Machine-learning estimates for possibly hypothetical materials (not simulated directly):

ML-HSE06 run on mercury cadmium selenide HgCd2Se3 [#9], Cd self-interstitial (remark: further charges may be stable) finished: donor level (+/0) above Ev = 0.96 eV